Estimates for ideal, clean interfaces

estimated r2SCAN+rVV10 run on CuBS2(101)/Rh2O3(001) stack finished: work of separation = 1.54 J/m²
estimated r2SCAN+rVV10 run on NbAu2(11-20)/Ru5Si3(100) stack finished: work of separation = 4 J/m²
estimated r2SCAN+rVV10 run on MgCu2(100)/Cr2O3(10-11) stack (remark: this method failed a lab check: work of separation) finished: work of separation = 2.84 J/m²
estimated r2SCAN+rVV10 run on Fd-3m LaNi2(110) on P4/nmm ZrS(001) finished: work of separation = 1.57 J/m²
estimated r2SCAN+rVV10 run on P21/m HfTe3(001) on Fd-3m ZnCr2O4(100) (remark: this method failed a lab check: work of separation) finished: work of separation = 0.43 J/m²
estimated r2SCAN+rVV10 run on tetragonal MoO2(100)/LaMg(100) stack finished: work of separation = 2.95 J/m²
estimated r2SCAN+rVV10 run on Cmc21 Bi2GeO5(110) on Fm-3m KH(100) finished: work of separation = 0.57 J/m²
estimated r2SCAN+rVV10 run on RbGeI3(100)/CoCr2O4(100) stack finished: work of separation = 1.02 J/m²